Mo2N(101) on Y2SiO5(10-1) by ML-r2SCAN+rVV10 with HSE06 band edges (remark: this method failed a lab check) → electron barrier 1.91 eV
TiN(100) on cubic PbTiO3(110) by ML-r2SCAN+rVV10 with HSE06 band edges (remark: this method failed a lab check) → electron barrier 0.13 eV
TiAl3(112) on NdN(100) by ML-r2SCAN+rVV10 with HSE06 band edges (remark: this method failed a lab check; 4f levels left out) → electron barrier -0.45 eV
Fm-3m ZrC(100) on Pnma Sr2Sn(100) by ML-r2SCAN+rVV10 with HSE06 band edges (remark: this method failed a lab check) → electron barrier 0.63 eV
WN(0001) on Gd2O3(110) by ML-r2SCAN+rVV10 with HSE06 band edges (remark: this method failed a lab check; 4f levels left out) → electron barrier 1.47 eV
P63/mmc Tc(0001) on R-3 CaSnO3(0001) by ML-r2SCAN+rVV10 with HSE06 band edges (remark: this method failed a lab check) → electron barrier 0.18 eV
Ta(110) on c-BN(110) by ML-r2SCAN+rVV10 with HSE06 band edges (remark: this method failed a lab check) → electron barrier 3.06 eV
PtSi(101) on GaAs(110) by ML-r2SCAN+rVV10 with HSE06 band edges (remark: this method failed a lab check) → electron barrier 0.80 eV
HfIr3(111) on BeSe(110) by ML-r2SCAN+rVV10 with HSE06 band edges (remark: this method failed a lab check) → electron barrier 1.45 eV
Fe4N(110) on LaYO3(001) by ML-r2SCAN+rVV10 with HSE06 band edges (remark: this method failed a lab check) → electron barrier 3.06 eV
ThGe(100) on LaCuO2(11-20) by ML-r2SCAN+rVV10 with HSE06 band edges (remark: this method failed a lab check) → electron barrier 1.07 eV
Cmcm TaB(010) on Fm-3m HfO2(111) by ML-r2SCAN+rVV10 with HSE06 band edges (remark: this method failed a lab check) → electron barrier 1.55 eV
ThP(100) on InGaO3(0001) by ML-r2SCAN+rVV10 with HSE06 band edges (remark: this method failed a lab check) → electron barrier -0.44 eV
PtCoO2(01-12) on Sr3GeO(100) by ML-r2SCAN+rVV10 with HSE06 band edges (remark: this method failed a lab check) → electron barrier 0.96 eV
BaNbO3(100) on YOF(0001) by ML-r2SCAN+rVV10 with HSE06 band edges (remark: this method failed a lab check) → electron barrier 1.27 eV
TiW(100) [bcc (100)] on SrSb2O6(10-11) by ML-r2SCAN+rVV10 with HSE06 band edges (remark: this method failed a lab check) → electron barrier 0.31 eV
bcc W(110) on perovskite CaSnO3(001) by ML-r2SCAN+rVV10 with HSE06 band edges (remark: this method failed a lab check) → electron barrier 0.15 eV
YMg(100) on KrF2(101) by ML-r2SCAN+rVV10 with HSE06 band edges (remark: this method failed a lab check) → electron barrier 0.59 eV
Fm-3m TiN(100) on Pnma LaGaO3(110) by ML-r2SCAN+rVV10 with HSE06 band edges (remark: this method failed a lab check) → electron barrier 1.28 eV
Im-3m Na(110) on I41/a SrMoO4(001) by ML-r2SCAN+rVV10 with HSE06 band edges (remark: this method failed a lab check) → electron barrier 0.31 eV
Zr2Si(001) on Ba3GeO(010) by ML-r2SCAN+rVV10 with HSE06 band edges (remark: this method failed a lab check) → electron barrier 0.51 eV
Ta2Si(101) on Zr3GeO8(001) by ML-r2SCAN+rVV10 with HSE06 band edges (remark: this method failed a lab check) → electron barrier 1.45 eV
Ni(100) on AlF3(0001) by ML-r2SCAN+rVV10 with HSE06 band edges (remark: this method failed a lab check) → electron barrier 3.51 eV
P21212 Pd7Se4(010) on I4/mmm Dy2O2Te(102) by ML-r2SCAN+rVV10 with HSE06 band edges (remark: this method failed a lab check; 4f levels left out) → electron barrier 1.19 eV